Machine-learning estimates, not calculations

ML-HSE06 predicts that C on O's site next to P on Hf's site in monoclinic HfO2 (space group P21/c) (remark: shallow levels aren't counted) has a (+5/+3) charge transition level above the VBM of 2.21 eV.

ML-HSE06 predicts that a vanadium interstitial defect complexed with a C-site vacancy in 4H-CSi (remark: shallow levels aren't counted) has a (+3/+2) charge transition level above the VBM of 0.43 eV.